Values estimated by a neural network (not first-principles results)

At the ML-DFT-r2SCAN level, Ca4MnV3N8 in P63/mmc shows a reflectivity at the dip wavelength of 28.6 %.
According to ML-DFT-r2SCAN, SrCo2Sb2 in P4/nmm has a reflectivity at the dip wavelength of 29.5 %.